Estimated by a model fitted to DFT

P63/mmc Er(10-11) on Fm-3m La(111) was studied in surrogate r²SCAN+rVV10, where its work of separation (WoS) equals 1.9 J m-2. LaMg₂(110) [Fd3̄m] deposited on molybdenum diboride (101̄1) [R3̄m] was studied in surrogate r²SCAN+rVV10, where its work of separation (WoS) equals 3.63 J m-2. molybdenum disilicide (101) [I4/mmm] deposited on tantalum tetratelluride (100) [P4/mcc] was studied in surrogate r²SCAN+rVV10, where its work of separation (WoS) equals 1.02 J m-2. LaPb₃(111) [Pm3̄m] deposited on zirconium pentatelluride (010) [Cmcm] was studied in surrogate r²SCAN+rVV10, where its work of separation (WoS) equals 0.52 J m-2. P6/mmm TaB2(10-11) on P63/mmc Pm(0001) was studied in surrogate r²SCAN+rVV10, where its work of separation (WoS) equals 2.96 J m-2. manganese(II) fluoride (110) [P4₂/mnm] deposited on sodium chloride (110) [Fm3̄m] was studied in surrogate r²SCAN+rVV10, where its work of separation (WoS) equals 0.48 J m-2. R-3c LaAlO3(10-14) on F-43m ScNiSb(110) was studied in surrogate r²SCAN+rVV10, where its work of separation (WoS) equals 1.21 J m-2. P63/mmc Ta2AlC(0001) on I-42d MgSiAs2(100) was studied in surrogate r²SCAN+rVV10 (remark: this method failed a lab check: work of separation), where its work of separation (WoS) equals 3.19 J m-2. Within surrogate r²SCAN+rVV10, nickel monoboride (010) [Cmcm] deposited on strontium titanate (100) [Pm3̄m] (remark: this method failed a lab check: work of separation) is found to have a work of separation (WoS) of 1.01 J m-2. triiron aluminide (111) [Fm3̄m] deposited on niobium nitride (101̄0) [P6̄m2] was studied in surrogate r²SCAN+rVV10, where its work of separation (WoS) equals 3.47 J m-2. Within surrogate r²SCAN+rVV10, lutetium tantalate (010) [P2/c] deposited on RbLuS₂(0001) [R3̄m] is found to have a work of separation (WoS) of 0.34 J m-2. VNi₃(101) [I4/mmm] deposited on copper(110) [Fm3̄m] was studied in surrogate r²SCAN+rVV10, where its work of separation (WoS) equals 4.42 J m-2. V₈N(100) [P4₂/mnm] deposited on TiRu(110) [Pm3̄m] was studied in surrogate r²SCAN+rVV10, where its work of separation (WoS) equals 5.91 J m-2. pentamolybdenum trisilicide (100) [I4/mcm] deposited on YZn(110) [Pm3̄m] was studied in surrogate r²SCAN+rVV10, where its work of separation (WoS) equals 3.21 J m-2. Within surrogate r²SCAN+rVV10, Au(111) on Al-ended Nb2AlC(0001) (211 MAX structure) (remark: this method has passed no lab check, and failed one on pairs that react) is found to have an interfacial cleavage energy of 3.36 J m-2. Within surrogate r²SCAN+rVV10, hafnium digermanide (001) [Cmcm] deposited on zinc monoarsenide (100) [Pbca] (remark: this method failed a lab check: work of separation) is found to have a work of separation (WoS) of 1.1 J m-2. magnesium metavanadate (001) [C2/m] deposited on zirconia(101) [P4₂/nmc] was studied in surrogate r²SCAN+rVV10, where its work of separation (WoS) equals 1.44 J m-2. Within surrogate r²SCAN+rVV10, lanthanum(0001) [P6₃/mmc] deposited on IrGe₄(0001) [P3₁21] is found to have a work of separation (WoS) of 3.13 J m-2. Within surrogate r²SCAN+rVV10, calcium bromide (010) [Pnnm] deposited on cadmium cyanamide (011̄2) [R3̄m] is found to have a work of separation (WoS) of 0.42 J m-2. HfRu(110) [Pm3̄m] deposited on rubidium auride oxide (110) [Pm3̄m] was studied in surrogate r²SCAN+rVV10 (remark: this method failed a lab check: work of separation), where its work of separation (WoS) equals 1.54 J m-2.